Properties predicted by machine learning for real and hypothetical materials:

When titanium aluminide (101) bonded to C54-structured titanium disilicide (010) is calculated with ML-r²SCAN+rVV10 (remark: this method failed a lab check), the interfacial cleavage energy is 3.40 J/m². We ran ML-r²SCAN+rVV10 on Al3Sc(111) on ZrC(001) (rock salt structure) (remark: this method failed a lab check) and found that its interfacial cleavage energy is 2.13 J/m². We ran ML-r²SCAN+rVV10 on titanium aluminide (101) bonded to B-terminated aluminum diboride (0001) (remark: this method failed a lab check) and found that its interfacial cleavage energy is 4.38 J/m². We ran ML-r²SCAN+rVV10 on Rh(001) on CaZrO3(001) (orthorhombic perovskite structure) (remark: this method failed a lab check) and found that its interfacial cleavage energy is 1.74 J/m². When thallium (0001) bonded to boron oxide (01−11) is calculated with ML-r²SCAN+rVV10 (remark: this method failed a lab check), the interfacial cleavage energy is 0.23 J/m². When titanium nitride (001) bonded to calcium molybdate (001) is calculated with ML-r²SCAN+rVV10 (remark: this method failed a lab check), the interfacial cleavage energy is 0.91 J/m². We ran ML-r²SCAN+rVV10 on lanthanum (111) bonded to dititanium nitride (110) (remark: this method failed a lab check) and found that its interfacial cleavage energy is 2.57 J/m². We ran ML-r²SCAN+rVV10 on nickel monoaluminide (110) bonded to zirconium nitride (110) (remark: this method failed a lab check) and found that its interfacial cleavage energy is 2.90 J/m². We ran ML-r²SCAN+rVV10 on iridium (001) bonded to S-terminated Ti2SC (0001) (remark: this method failed a lab check) and found that its interfacial cleavage energy is 2.76 J/m². We ran ML-r²SCAN+rVV10 on zirconium (0001) bonded to B-terminated niobium diboride (0001) (remark: this method failed a lab check) and found that its interfacial cleavage energy is 5.90 J/m². We ran ML-r²SCAN+rVV10 on rhodium (111) bonded to B-terminated ditungsten boride (001) (remark: this method failed a lab check) and found that its interfacial cleavage energy is 5.01 J/m². We ran ML-r²SCAN+rVV10 on Bi(0001) on Sr-ended SrZrO3(010) (orthorhombic perovskite structure) (remark: this method failed a lab check) and found that its interfacial cleavage energy is 0.35 J/m². When rhenium (0001) bonded to B-terminated hafnium diboride (0001) is calculated with ML-r²SCAN+rVV10 (remark: this method failed a lab check), the interfacial cleavage energy is 5.61 J/m². We ran ML-r²SCAN+rVV10 on cerium (001) bonded to molybdenum disilicide (101) (remark: this method failed a lab check) and found that its interfacial cleavage energy is 3.38 J/m². When tungsten (110) bonded to iridium oxide (101) is calculated with ML-r²SCAN+rVV10 (remark: this method failed a lab check), the interfacial cleavage energy is 4.66 J/m². When Fe(110) on TaB(111) (CrB structure) is calculated with ML-r²SCAN+rVV10 (remark: this method failed a lab check), the interfacial cleavage energy is 4.79 J/m². When iridium (111) bonded to zinc tungstate (010) is calculated with ML-r²SCAN+rVV10 (remark: this method failed a lab check), the interfacial cleavage energy is 1.02 J/m². We ran ML-r²SCAN+rVV10 on palladium (001) bonded to cobalt monosilicide (110) (remark: this method failed a lab check) and found that its interfacial cleavage energy is 3.97 J/m². We ran ML-r²SCAN+rVV10 on platinum (001) bonded to vanadium pentoxide (001) (remark: this method failed a lab check) and found that its interfacial cleavage energy is 0.71 J/m². We ran ML-r²SCAN+rVV10 on AgMg (110) bonded to corundum-structured alumina (0001) (remark: this method failed a lab check) and found that its interfacial cleavage energy is 1.49 J/m². We ran ML-r²SCAN+rVV10 on tin (100) bonded to tantalum disilicide (0001) (remark: this method failed a lab check) and found that its interfacial cleavage energy is 2.03 J/m². When nickel monoaluminide (110) bonded to magnesium carbonate (10−14) is calculated with ML-r²SCAN+rVV10 (remark: this method failed a lab check), the interfacial cleavage energy is 0.41 J/m². When lead (001) bonded to sodium oxide (111) is calculated with ML-r²SCAN+rVV10 (remark: this method failed a lab check), the interfacial cleavage energy is 0.35 J/m². We ran ML-r²SCAN+rVV10 on sodium (110) bonded to lanthanum scandate (100) (remark: this method failed a lab check) and found that its interfacial cleavage energy is 0.64 J/m². We ran ML-r²SCAN+rVV10 on palladium (001) bonded to ruthenium diboride (210) (remark: this method failed a lab check) and found that its interfacial cleavage energy is 3.91 J/m². When copper (111) bonded to corundum-structured indium oxide (01−12) is calculated with ML-r²SCAN+rVV10 (remark: this method failed a lab check), the interfacial cleavage energy is 1.69 J/m². We ran ML-r²SCAN+rVV10 on thallium (0001) bonded to Mo-terminated molybdenum monocarbide (0001) (remark: this method failed a lab check) and found that its interfacial cleavage energy is 2.08 J/m². When tungsten (110) bonded to dinickel boride (101) is calculated with ML-r²SCAN+rVV10 (remark: this method failed a lab check), the interfacial cleavage energy is 5.22 J/m². We ran ML-r²SCAN+rVV10 on antimony (0001) bonded to YLF (101) (remark: this method failed a lab check) and found that its interfacial cleavage energy is 0.19 J/m². When titanium nitride (001) bonded to scandium diboride (10−11) is calculated with ML-r²SCAN+rVV10 (remark: this method failed a lab check), the interfacial cleavage energy is 1.85 J/m². We ran ML-r²SCAN+rVV10 on cobalt (0001) bonded to yttrium diboride (10−11) (remark: this method failed a lab check) and found that its interfacial cleavage energy is 3.30 J/m².